A fitted model's guesses for real and hypothetical materials (not first-principles results)

Task: estimate the ML-HSE06 on a learned potential's paths result for Sr migration by the vacancy mechanism in SrO [Fm-3m] (charge: 2, path: the easiest).
Answer: migration barrier 1.72 eV

Q: What does ML-HSE06 on a learned potential's paths give for barium hopping between interstitial positions in barium trisulfide [P2_12_12, #18] (ion charge: 2, path: the easiest)?
A: The migration barrier is 0.49 eV.

Task: estimate the ML-r2SCAN on a learned potential's paths result for Ba migration by the vacancy mechanism in Ba2NiO3 [Immm] (charge: 2, path: the easiest).
Answer: migration barrier 1.42 eV

Task: estimate the ML-HSE06 on a learned potential's paths result for radium diffusion via vacancies in RaSiO3 [C2/c, #15] (ion charge: 2, path: the easiest).
Answer: migration barrier 1.17 eV

Task: estimate the ML-r2SCAN on a learned potential's paths result for Ge migration by the vacancy mechanism in CoGaGe2 [R-3m] (path: the easiest).
Answer: migration barrier 0.70 eV

Task: estimate the ML-r2SCAN on a learned potential's paths result for iridium diffusion via vacancies in CaRhIrSi2 [I-4m2, #119] (path: the easiest).
Answer: migration barrier 3.47 eV

Q: What does ML-HSE06 on a learned potential's paths give for tin hopping between interstitial positions in Sc2SnO5 [Pnnm, #58] (ion charge: 1, path: the easiest)?
A: The migration barrier is 1.08 eV.

Q: What does ML-r2SCAN on a learned potential's paths give for tin diffusion via vacancies in elemental tin [I4_1/amd, #141] (path: the easiest)?
A: The migration barrier is 0.15 eV.

Q: What does ML-HSE06 on a learned potential's paths give for indium hopping between interstitial positions in InAlP2 [P-4m2, #115] (ion charge: 3, path: the easiest)?
A: The migration barrier is 0.99 eV.

Q: What does ML-r2SCAN on a learned potential's paths give for oxygen diffusion via vacancies in burnt lime [Fm-3m, #225] (ion charge: -2, path: the easiest)?
A: The migration barrier is 2.02 eV.

Task: estimate the ML-r2SCAN on a learned potential's paths result for vanadium diffusion via vacancies in V2SnB [P6_3/mmc, #194] (path: the easiest).
Answer: migration barrier 2.85 eV

Q: What does ML-r2SCAN+rVV10 on a learned potential's paths give for mercury diffusion via vacancies in Zn4Hg4Te7Se [Pmc2_1, #26] (ion charge: 2, path: the easiest)?
A: The migration barrier is 0.98 eV.